C₄H₁₀N₄S₂ (space group P2₁/c, #14)
functional: ML-r2SCAN
average lattice thermal conductivity κ_L at room temperature without isotope scattering (Boltzmann transport equation, r2SCAN): 1.7 W/(m K)

LaScO₄ (space group P2/c, #13), calculated at 300 K
functional: ML-r2SCAN
κ_L (isotopically pure): 6 W/(m K)

PrYB₂MoO₉ (space group P1̄, #2), calculated at 300 K
functional: ML-r2SCAN
κ_L (isotopically pure): 2.2 W/(m K)

KAgSe₂ (space group P4/mbm, #127)
functional: ML-r2SCAN
average lattice thermal conductivity κ_L at room temperature without isotope scattering (Boltzmann transport equation, r2SCAN): 1.5 W/(m K)

AlTe13Mo8Se5 (space group R3m), at 300 K
functional: ML-r²SCAN+rVV10
κ_L (isotopically pure): 12 W/(m K)

Sr₃CdPdO₆ (space group R3̄c, #167), calculated at 300 K
functional: ML-r2SCAN
κ_L (isotopically pure): 5 W/(m K)

NbVIr₂Sn₂ (space group Pm, #6), temperature: 300
functional: ML-r2SCAN
average lattice thermal conductivity κ_L at room temperature without isotope scattering (Boltzmann transport equation, r2SCAN): 12 W/(m K)

GaBCr₂O₆ (space group R3, #146), calculated at 300 K
functional: ML-r²SCAN+U
κ_L (isotopically pure): 20 W/(m K)

ScBi₂B₃O₉ (space group R3̄c, #167), calculated at 300 K
functional: ML-r2SCAN
κ_L (isotopically pure): 2.7 W/(m K)

Ca₅Sc₄Mn₃Si₃S₂₀ (space group C2/c, #15), calculated at 300 K
functional: ML-r2SCAN
κ_L (isotopically pure): 1.1 W/(m K)

Pt4SeS3 (space group P-4m2)
functional: ML-r²SCAN+rVV10
average lattice thermal conductivity κ_L at room temperature without isotope scattering (Boltzmann transport equation, r2SCAN): 48 W/(m K)

ordered Mg₁.₅Cd₀.₅SBr₂ (space group P3̄m1, #164)
functional: ML-r²SCAN+rVV10
average lattice thermal conductivity κ_L at room temperature without isotope scattering (Boltzmann transport equation, r2SCAN): 3.1 W/(m K)

Ba₂MgPF₃ (space group Cc, #9)
functional: ML-r2SCAN
average lattice thermal conductivity κ_L at room temperature without isotope scattering (Boltzmann transport equation, r2SCAN): 2.2 W/(m K)

Rb4Cu3Cl10 (space group C2), at 300 K
functional: ML-r2SCAN
κ_L (isotopically pure): 0.4 W/(m K)

SmSc3Si2O10 (space group P-1), at 300 K
functional: ML-r2SCAN
κ_L (isotopically pure): 3 W/(m K)

NaTlB2S3 (space group C2/m), temperature: 300
functional: ML-r²SCAN+rVV10
average lattice thermal conductivity κ_L at room temperature without isotope scattering (Boltzmann transport equation, r2SCAN): 0.7 W/(m K)

Hg₃BeTe₄ (space group I4̄2m, #121), temperature: 300
functional: ML-r2SCAN
average lattice thermal conductivity κ_L at room temperature without isotope scattering (Boltzmann transport equation, r2SCAN): 0.7 W/(m K)

NaKGa2Se4 (space group Pca21), temperature: 300
functional: ML-r2SCAN
average lattice thermal conductivity κ_L at room temperature without isotope scattering (Boltzmann transport equation, r2SCAN): 0.6 W/(m K)

Ca₂TaFeGe₆S₁₁ (space group P2₁/c, #14), calculated at 300 K
functional: ML-r²SCAN+rVV10
κ_L (isotopically pure): 0.9 W/(m K)

KLuBe4S6 (space group R-3m), temperature: 300
functional: ML-r2SCAN
average lattice thermal conductivity κ_L at room temperature without isotope scattering (Boltzmann transport equation, r2SCAN): 9 W/(m K)

CaAs₂ (space group Pna2₁, #33), calculated at 300 K
functional: ML-r2SCAN
κ_L (isotopically pure): 1.5 W/(m K)

TlFe3(CrO4)2(OH)6 (space group R-3m), at 300 K
functional: ML-r²SCAN+U
κ_L (isotopically pure): 3.1 W/(m K)

AgSbO₂ (space group P2₁/m, #11), calculated at 300 K
functional: ML-r²SCAN+rVV10
κ_L (isotopically pure): 4 W/(m K)

NiZn₂(VO₄)₂ (space group P1̄, #2), calculated at 300 K
functional: ML-r2SCAN
κ_L (isotopically pure): 5 W/(m K)